Na₂O₂ (sodium peroxide) [Fddd] by ML-HSE06, on the structure from r2SCAN -> ε∞ (HSE06) 2.30
Ta₃Zr₂Nb₂ [R32] by ML-r²SCAN -> plasma energy ħω_p 4.82 eV
Ga₂CaN₂ [P6̄m2], La substitutional on Ca by ML-r2SCAN with HSE06 band edges (remark: further charges may be stable) -> donor level (+/0) above Ev 1.97 eV
Sc₃Ca₃Ge₂C [Imm2], (100) slab by ML-r²SCAN -> workfunction 2.76 eV